Machine-learning estimates for possibly hypothetical materials.

ML-r2SCAN+rVV10 run on Ba2Ca3ZnP4 (space group Cmcm) (remark: without LO-TO splitting) finished: highest Γ-point phonon frequency = 324 cm^-1
ML-r2SCAN meta-GGA run on K2Ti(IO3)6 (space group R-3) (remark: without LO-TO splitting) finished: highest Γ-point phonon frequency = 850 cm^-1
ML-r2SCAN meta-GGA run on Si21Ni28Sn3Pd4 (space group No. 15) (remark: without LO-TO splitting) finished: highest Γ-point phonon frequency = 455 cm^-1
ML-r2SCAN meta-GGA run on Hf3AlC (space group No. 227) (remark: without LO-TO splitting) finished: highest Γ-point phonon frequency = 617 cm^-1
ML-r2SCAN meta-GGA run on BaMg8Zn7Ge8F48 (space group No. 7) (remark: without LO-TO splitting) finished: highest Γ-point phonon frequency = 580 cm^-1
ML-r2SCAN+rVV10 run on La2OSe2 (space group Pnma) (remark: without LO-TO splitting) finished: highest Γ-point phonon frequency = 442 cm^-1
ML-r2SCAN meta-GGA run on InScO3 (space group No. 161) (remark: without LO-TO splitting) finished: highest Γ-point phonon frequency = 647 cm^-1
ML-r2SCAN meta-GGA run on C11H18N2O2 (space group P-1) (remark: without LO-TO splitting) finished: highest Γ-point phonon frequency = 3200 cm^-1